Machine-learning estimates for known or invented materials.

Formula, Symmetry, Theory, Remark, Result
glassy Ti-Mg-Hf-O (cation ratio Ti:Mg:Hf = 63:26:11), -, ML-r2SCAN, a learned potential made the glass, total dielectric constant (electronic + ionic) 23.7
LaCo3Ga2, P6/mmm, ML-r2SCAN, -, ΔEf -0.22 eV atom⁻¹